HfSiPd2 (space group No. 216), (2 1 1) facet by ML-r2SCAN+rVV10 → surface formation energy 1.75 J/m^2